Estimates from a network trained on simulations for real and hypothetical materials (not simulated directly)

crystal; symmetry; functional; elastic constant (C13) [GPa]
Mn2Co3Au; #164; ML-DFT (r2SCAN); 81